Surrogate-model predictions

- zinc blende InP, Ca–K complex (Ca$_{\mathrm{In}}$–K$_{\mathrm{In}}$): surrogate hybrid DFT (HSE06) binding energy for Fermi level in the middle of the gap (isolated defects minus complex) -0.2 eV
- h-BN (P63/mmc), As on B's site next to Be on B's site: estimated hybrid DFT (HSE06) binding energy for (As$_{\mathrm{B}}$-Be$_{\mathrm{B}}$)$^{0}$ formed from As$_{\mathrm{B}}^{1+}$ + Be$_{\mathrm{B}}^{1-}$ (isolated defects minus complex) 1.12 eV
- α-Al$_2$O$_3$ (R-3c), Ga–Co complex (Ga$_{\mathrm{O}}$–Co$_{\mathrm{i}}$): surrogate hybrid DFT (HSE06) binding energy for Fermi level at the conduction band minimum (isolated defects minus complex) 0.83 eV
- tetragonal HfSiO$_4$ (I4$_1$/amd), Te–vacancy pair moving on the O sublattice, zircon-type, -2 charge state: ML-estimated DFT (r2SCAN) migration barrier 4.47 eV
- 4H-SiC (P63mc), Sc on Si's site next to interstitial O: surrogate hybrid DFT (HSE06) (remark: shallow levels aren't counted) (1-/0) level relative to the valence band maximum 1.07 eV
- alpha-quartz SiO2 (P3221), Sr on Si's site next to interstitial Na: estimated hybrid DFT (HSE06) binding energy for neutral defects (isolated defects minus complex) 6.94 eV
- 2H-MoS$_2$, Nb–Sc complex (Nb$_{\mathrm{Mo}}$–Sc$_{\mathrm{Mo}}$): estimated hybrid DFT (HSE06) (remark: shallow levels aren't counted) (3-/2-) level relative to the valence band maximum 1.02 eV
- monoclinic Ga$_2$O$_3$, C–Mo complex (C$_{\mathrm{O}}$–Mo$_{\mathrm{Ga}}$): ML-estimated hybrid DFT (HSE06) binding energy for (C$_{\mathrm{O}}$-Mo$_{\mathrm{Ga}}$)$^{0}$ formed from C$_{\mathrm{O}}^{0}$ + Mo$_{\mathrm{Ga}}^{0}$ (isolated defects minus complex) 0.9 eV
- rutile SnO2 (P42/mnm), W on Sn's site next to interstitial Ni: ML-estimated hybrid DFT (HSE06) (remark: shallow levels aren't counted) (1+/2+) level relative to the valence band maximum 2.22 eV
- bixbyite In$_2$O$_3$ (Ia-3), W–Co complex (W$_{\mathrm{In}}$–Co$_{\mathrm{i}}$): estimated hybrid DFT (HSE06) (remark: shallow levels aren't counted) (4+/5+) level relative to the valence band maximum 1.2 eV
- diamond-cubic Ge (Fd-3m), N–Te complex (N$_{\mathrm{Ge}}$–Te$_{\mathrm{Ge}}$): ML-predicted hybrid DFT (HSE06) binding energy for (N$_{\mathrm{Ge}}$-Te$_{\mathrm{Ge}}$)$^{1+}$ formed from N$_{\mathrm{Ge}}^{1-}$ + Te$_{\mathrm{Ge}}^{2+}$ (isolated defects minus complex) 1.77 eV
- cubic ordered Si$_{0.5}$Ge$_{0.5}$ (F-43m), migration of the Co interstitial, ordered zinc-blende, neutral: estimated hybrid DFT (HSE06) migration barrier 0.37 eV
- alpha-quartz GeO$_2$, Ta–vacancy complex (Ta$_{\mathrm{Ge}}$–V$_{\mathrm{Ge}}$): ML-hybrid DFT (HSE06) (remark: shallow levels aren't counted) (0/1+) level's depth below the conduction band minimum 3.21 eV
- zinc-blende ZnS (F-43m), F on S's site next to Na on Zn's site: ML-estimated hybrid DFT (HSE06) (remark: shallow levels aren't counted) (2-/0) level relative to the valence band maximum 3.14 eV
- monoclinic ZrO$_2$, Te–vacancy complex (Te$_{\mathrm{O}}$–V$_{\mathrm{Zr}}$): ML-estimated hybrid DFT (HSE06) (remark: shallow levels aren't counted) (2+/4+) level relative to the valence band maximum 1.44 eV
- wurtzite AlN (P6$_3$mc), B–Si complex (B$_{\mathrm{Al}}$–Si$_{\mathrm{N}}$): ML-estimated hybrid DFT (HSE06) binding energy for Fermi level in the middle of the gap (isolated defects minus complex) 1.26 eV
- wurtzite GaN (P63mc), Fe on Ga's site next to Nb on Ga's site: ML-hybrid DFT (HSE06) (remark: shallow levels aren't counted) (0/1+) level relative to the valence band maximum 2.64 eV
- diamond cubic Si, Ag–Cl complex (Ag$_{\mathrm{Si}}$–Cl$_{\mathrm{i}}$): surrogate hybrid DFT (HSE06) (remark: shallow levels aren't counted) (0/1+) level relative to the valence band maximum 0.38 eV
- monoclinic ordered Hf$_{0.5}$Zr$_{0.5}$O$_2$ (Pc), F–I complex (F$_{\mathrm{O}}$–I$_{\mathrm{O}}$), ordered arrangement of the alloy atoms: surrogate hybrid DFT (HSE06) (remark: shallow levels aren't counted) (0/2+) level's depth below the conduction band minimum 0.93 eV
- cubic BAs (F-43m), migration of the Ru interstitial, zinc-blende, neutral: ML-predicted hybrid DFT (HSE06) migration barrier 1.79 eV
- monoclinic HfO$_2$ (P2$_1$/c), Li–Nb complex (Li$_{\mathrm{Hf}}$–Nb$_{\mathrm{Hf}}$): ML-predicted hybrid DFT (HSE06) binding energy for (Li$_{\mathrm{Hf}}$-Nb$_{\mathrm{Hf}}$)$^{0}$ formed from Li$_{\mathrm{Hf}}^{1-}$ + Nb$_{\mathrm{Hf}}^{1+}$ (isolated defects minus complex) 0.47 eV
- Y3Al5O12 (Ia-3d), W migration by the interstitial mechanism, garnet, charge +2: surrogate hybrid DFT (HSE06) migration barrier 1.45 eV
- wurtzite ZnO, Mo–Zn complex (Mo$_{\mathrm{Zn}}$–Zn$_{\mathrm{i}}$): ML-predicted hybrid DFT (HSE06) binding energy for (Mo$_{\mathrm{Zn}}$-Zn$_{\mathrm{i}}$)$^{2+}$ formed from Mo$_{\mathrm{Zn}}^{1+}$ + Zn$_{\mathrm{i}}^{2+}$ + e⁻ (isolated defects minus complex) 0.19 eV
- 2H-WS$_2$ (P6$_3$/mmc), H–O complex (H$_{\mathrm{i}}$–O$_{\mathrm{i}}$): ML-hybrid DFT (HSE06) binding energy for Fermi level in the middle of the gap (isolated defects minus complex) 0.83 eV